Estimated by a model fitted to DFT

* monoclinic hafnium oxide (P21/c), niobium–beryllium complex (Nb_Hf–Be_i): ML-estimated HSE06 association energy (Nb_Hf× + Be_i•• -> (Nb_Hf-Be_i)••, energy cost of separating the pair) 0.2 eV